Estimates, from a fitted model

For each compound: ML-estimated band gap E_g [electronvolts]; ML-estimated Young's modulus [GPa]
NiHfNd2O6 | 3.34 212
GdCl3O12 | 6.82 40.8
CdNaCrSe3 | 1.29 54
In0.97Cu1.03Se2.01 | 1.02 59
Be6P7 | 1.38 192
BaAgAsSe3 | 1.78 40.3
ZnNa2GeS4 | 3.22 39.0
Ba0.9Sr0.1Al2Se4 | 4.09 46.3
Fe2YLaO6 | 2.05 207
CdSrGeO4 | 3.87 94
Hf0.99Zr0.01O2 | 5.70 276
monoclinic Rb2P4O11 (C2/m) | 7.48 47.0
Ga1.13Sb0.87Te0.06 | 0.69 75
Cu0.635Ga0.6Ge0.351Sn0.039S2 | 2.23 75
YRb3Se3 | 2.68 24.0
HfS1.79Te0.21 | 1.10 60